Estimates, from a fitted model

For each compound: ML-estimated bulk modulus K [GPa]; ML-estimated formation enthalpy [eV/atom]; ML-estimated nanoindentation hardness [GPa]; ML-estimated Debye temperature [kelvins]
NbN0.95C0.05 300 -1.14 19 471
rhombohedral Al7Au3Y (R-3c) 110 -0.50 6.9 342
Al2(SeO4)3 48 -1.52 5.9 439
Nd0.8645Pr0.0455Os4Sb11.97 110 -0.24 4.9 262
Ba0.87La0.13ScO2.833 130 -3.61 8 451
Al0.28Ga0.72PO4 39 -2.62 7.2 430
Al2CrO5 210 -2.96 15 770
S0.2Se1.8Zr1.03 37 -1.54 2.0 225
Mn3Cr2O6 180 -2.24 9 519
Mn6P4Sc 120 -0.74 9 499
V2HfC 190 -0.58 12 440
Ba2Mn3O8 110 -2.44 7.3 393
Al0.539Nb2.9Ru0.1Te4 69 -0.55 3.5 220
V2Pb3S8 30 -0.68 1.2 184
V12Er3Ni 120 -0.05 4.3 288
SrAs0.2N1.8 78 -0.64 4.7 360
Gd2InPt2 100 -1.05 4.7 205
CoCl 30 -0.71 1.3 216
tetragonal Ce3Eu2C6 (I4/mmm) 76 -0.38 5.4 262
NaNiCl3 24 -1.44 1.0 229
Re3Si 330 -0.16 14 318
ordered NaAg3Te0.5S2.5 38 -0.38 0.8 171
RbH5NF3 17 -1.50 0.78 271
tetragonal CrIn5Pt (P4/mmm) 76 -0.22 2.3 204